# Approximate values from a learned model (not first-principles results)

Formula	Symmetry	Case	Functional	Result
InFe2CuNi4	P3	(11-21) surface	ML-r2SCAN	electron work function 4.6 eV
Ba₆CrAsPt₇	I4/mmm	-	ML-r2SCAN+rVV10	rigidity modulus 24 GPa